Ba3W2Sb4 (space group C2/m) | ML-r²SCAN+rVV10 | bulk modulus B_0 43.4 GPa
monoclinic Na5Nb2S9 (space group Cc) | ML-r²SCAN | bulk modulus B_0 22.4 GPa
trigonal NaTi17Ta3C14O10 (space group P-3m1) | ML-r²SCAN | bulk modulus B_0 114 GPa
rhombohedral MgTi3N4 (space group R-3m) | ML-r²SCAN | bulk modulus B_0 251 GPa
hexagonal KRbSnF6 (space group P63mc) | ML-r²SCAN+rVV10 | bulk modulus B_0 28.6 GPa
tetragonal SrThCu2Si2N2 (space group P4mm) | ML-r²SCAN | bulk modulus B_0 125 GPa
rhombohedral Ga2Si (space group R3c) | ML-r²SCAN | bulk modulus B_0 68 GPa
monoclinic Y9Ga6Si2 (space group Pm) | ML-r²SCAN | bulk modulus B_0 69 GPa